README: all listed values are machine-learned estimates of what the stated method would give and should not be cited as calculations or measurements. Some random noise has been added.

The surrogate HSE functional places the interstitial trapping energy (energy before capture minus energy after, neutral charge states throughout) for diamond-cubic germanium (Fd-3m) containing one Ni atom in an interstitial position attached to the vacancy-centred Ga3V cluster at 2.7 eV.
For the association energy (positive means attraction) for neutral defects for the V$_{\mathrm{Hf}}$–N$_{\mathrm{i}}$ complex in m-HfO$_{2}$, the surrogate HSE value is 4.9 eV.
Here the relaxed work of separation (cost per unit area of detaching the film, with the impurity on the more favourable face) for the interface between Al(111) and AlF3(01-12) containing 2/3 ML of S (remark: this method failed a lab check: a work of adhesion's change between two substrates) is given by surrogate r2SCAN+rVV10 as 0.6 J/m2.
In the surrogate r²SCAN description of the N interstitial at the boundary between Ge(100) and a film of TiO2 (remark: an idealized interface; a learned potential made the glass), the interface segregation energy (referenced to the dopant inside the semiconductor, negative if the best interface site attracts it) is -1.1 eV.
If you need the binding energy (neutral pair from neutral constituents, energy released on pairing) for a complex of a vanadium-for-aluminum substitution and an aluminum-site vacancy in θ-Al2O3, surrogate HSE gives 6.34 eV.
According to surrogate HSE, the pair binding energy for neutral defects (positive if bound) for the Pt_Cu–V_Cu center in cuprite Cu2O equals about 1.3 eV.
In surrogate r²SCAN, the bulk-to-interface transfer energy (dopant energy at the best interface site minus that in the semiconductor) associated with one Al atom in an interstitial position in the interfacial region of ScTaO4/SiGe(100) (remark: an idealized interface; a learned potential made the glass) is -4.5 eV.
The predicted binding energy (positive if they attract) (between neutral defects) for the Ge-As pair (Ge_La–As_O) in A-lanthanum(III) oxide, using surrogate HSE, is about 4.2 eV.
